{"compound": "BaSnP2(110) surface", "space_group": "I-42d", "method": "ML-r2SCAN+rVV10", "ionization potential [eV]": 4.12}
{"compound": "Rb6Ba2CaAl3As7(101) surface", "space_group": "P42/mcm", "method": "ML-r2SCAN+rVV10", "ionization potential [eV]": 2.59}
{"compound": "GdSiBO5(10-2) surface", "space_group": "P21/c", "method": "ML-r²SCAN", "ionization potential [eV]": 6.96}
{"compound": "Al2SeO2(010) surface", "space_group": "Cc", "method": "ML-r²SCAN", "ionization potential [eV]": 6.34}